Surrogate-model predictions

cubic Mo$_{3}$Ga(110) on top of cubic ZrRh$_{3}$(100) by surrogate r²SCAN+rVV10 → work of separation 5.32 J m⁻²
Fm-3m GeTe(111) on P-3m1 SnS2(0001) by surrogate r²SCAN+rVV10 → work of separation 0.27 J m⁻²
P42/mnm RuO2(100) on P-6m2 TaN(10-10) by surrogate r²SCAN+rVV10 → work of separation 1.73 J m⁻²
tetragonal TaMoN(001) on top of cubic Pd$_{16}$S$_{7}$(110) by surrogate r²SCAN+rVV10 → work of separation 2.11 J m⁻²
Sn(100) bonded to W$_{5}$Si$_{3}$(101) by surrogate r²SCAN+rVV10 (remark: this method has passed no lab check, and failed one on pairs that react) → work of separation 2.12 J m⁻²
Cmcm TaB(001) on Imma Zn2SnO4(100) [spinel (110)] by surrogate r²SCAN+rVV10 (remark: this method failed a lab check: work of separation) → work of separation 3.1 J m⁻²
cubic TiRu(111) on top of body-centered cubic Mo(100) by surrogate r²SCAN+rVV10 → work of separation 4.97 J m⁻²
cubic SrHg(100) on top of hexagonal BaAgP(10-10) by surrogate r²SCAN+rVV10 (remark: this method failed a lab check: work of separation) → work of separation 1.03 J m⁻²
Cu(001) bonded to α-cristobalite-structured SiO$_{2}$(001) by surrogate r²SCAN+rVV10 (remark: this method failed a lab check: a work of adhesion's change between two substrates) → work of separation 1.61 J m⁻²
B3 BeTe(100) on top of zinc-blende BN(100) by surrogate r²SCAN+rVV10 → work of separation 1.83 J m⁻²
R-3m RbErO2(10-14) on Cmcm La3TaO7(110) by surrogate r²SCAN+rVV10 → work of separation 1.25 J m⁻²
tetragonal Pt$_{3}$Ge(112) on top of orthorhombic CaTiO$_{3}$(001) by surrogate r²SCAN+rVV10 (remark: this method failed a lab check: work of separation) → work of separation 1.29 J m⁻²